Neural-network predictions for known or invented materials (not calculations)

tetragonal MnCrAsO6 (P4_2nm) by ML-r2SCAN+U and HSE06 -> maximum piezoelectric strain constant in shear 0.94 pC/N
cubic Bi3Sb5S12 (I-43m) by ML-r²SCAN -> maximum piezoelectric strain constant in shear 28.0 pC/N